| crystal | symmetry | theory | predicted band gap Eg [eV] |
|---|---|---|---|
| PdAu2P6 | P-31m, #162 | ML-DFT-HSE06 | 0.00 |
| FrNaTe | P4/nmm, #129 | ML-DFT-HSE06 | 2.59 |
| PbRuCl6 | C2/m, #12 | ML-DFT-HSE06 | 1.74 |
| Sr3SiO5 | P-43m, #215 | ML-DFT-HSE06 | 4.28 |
| Ta4Si3N8 | P63/mmc | ML-DFT-HSE06 | 0.00 |
| Li6ThHf2N6 | P-31m, #162 | ML-DFT-HSE06 | 2.98 |
| Tl2Ag2TiS4 | C2/m | ML-DFT-HSE06 | 0.95 |
| Cs2SnBi2 | Ibam | ML-DFT-HSE06 | 0.77 |
| Na7CuGa8Se8S8 | P1, #1 | ML-DD-r²SCANH with spin-orbit coupling | 3.33 |
| TiTa6Sn | Amm2, #38 | ML-DFT-HSE06 | 0.00 |
| Ba5Rh4S11 | Pmn21, #31 | ML-DFT-HSE06 | 1.65 |
| KCo4(PO4)3 | Pnnm | ML-DFT-HSE06 | 4.49 |
| Tl8CdSb2O10 | Pmm2, #25 | ML-DFT-HSE06 | 1.84 |
| Sn2VO4F | P-1, #2 | ML-DFT-HSE06 | 1.91 |
| LiInSi2N4 | I-4 | ML-DFT-HSE06 | 4.00 |
| Cs2Ba2Te3 | I4/mmm, #139 | ML-DD-RSH-CAM with spin-orbit coupling | 2.87 |
| SnGe2Bi2Te6Pb | P21/m, #11 | ML-DFT-HSE06 | 0.56 |
| FrMnAlF6 | Imma, #74 | ML-DFT-HSE06 | 5.25 |
| Ba3La2SeNF7 | P21/c, #14 | ML-DFT-HSE06 | 3.49 |
| Ba2BeSiSe4 | P42/mmc, #131 | ML-GW (G0W0@r²SCAN) | 1.81 |
| Sr2PaAs3 | C2/m, #12 | ML-DFT-HSE06 | 1.43 |
| Ba3TiO5 | I4/mcm, #140 | ML-G0W0 with spin-orbit coupling | 4.83 |
| KCePO5 | C2/c | ML-DFT-HSE06 | 3.62 |
| Tl2ZnCl4 | P21/m, #11 | ML-DFT-HSE06 | 4.57 |
| Ba2TiSO6 | Pnma, #62 | ML-DFT-HSE06 | 4.03 |
| CeSn7O16 | Cm, #8 | ML-DFT-HSE06 | 3.38 |
| Li2MgPdO4 | P-1 | ML-DFT-HSE06 | 3.13 |
| KC3O5N4H | P-1, #2 | ML-DFT-HSE06 | 3.31 |
| Ag2CdSiTe3S | Cm | ML-DFT-HSE06 | 1.25 |
| KLiMgSnTe4 | I-4, #82 | ML-DFT-HSE06 | 1.74 |
| Cs2SnP2 | Ibam, #72 | ML-GW (G0W0@r²SCAN) | 2.55 |
| In3Br2Cl | I4/mmm, #139 | ML-DFT-HSE06 | 1.52 |